# Machine-learning estimates for known or invented materials (not calculations)

We ran ML-DFT-r2SCAN on BaSr4Ca2 in C2/m (remark: probably metallic, and in good metals electrons carry most of the heat) and found that its minimum lattice thermal conductivity is 0.23 W/(m K).